ML-r²SCAN predicts that AgCo5S8 (space group F-43m) has an unscreened Drude ħω_p of 1.67 eV.

ML-r²SCAN predicts that Ba7Mg11Mn3In14Sn3 (space group Pm) has an unscreened Drude ħω_p of 2.27 eV.

ML-r²SCAN gives RhRuMnTi (space group F-43m, cubic) an unscreened Drude ħω_p of 3.64 eV.

ML-r²SCAN predicts that Al2Pt3Mn (space group P4/mmm, tetragonal) has an unscreened Drude ħω_p of 4.75 eV.

ML-r²SCAN predicts that Sc5SbAg4 (space group P4/mmm) has an unscreened Drude ħω_p of 3.73 eV.

ML-r²SCAN predicts that Ir13Ni4Al6Mg4 (space group C2, monoclinic) has an unscreened Drude ħω_p of 3.12 eV.

ML-r²SCAN gives Ir7Sn15Nb3Mg3 (space group Pmm2, orthorhombic) an unscreened Drude ħω_p of 2.55 eV.

ML-r²SCAN predicts that W3Mn (space group Fm-3m) has an unscreened Drude ħω_p of 5.37 eV.

ML-r²SCAN gives Ti2FeGa2 (space group P4/mbm) an unscreened Drude ħω_p of 2.47 eV.

ML-r²SCAN predicts that Ga4ScY (space group P6/mmm, hexagonal) has an unscreened Drude ħω_p of 4.86 eV.

ML-r²SCAN predicts that Zn2Pt5Ti (space group I4/mmm, tetragonal) has an unscreened Drude ħω_p of 3.75 eV.

ML-r2SCAN+rVV10 predicts that La8Si3AsTe4 (space group R-3m, rhombohedral) has an unscreened Drude ħω_p of 2.42 eV.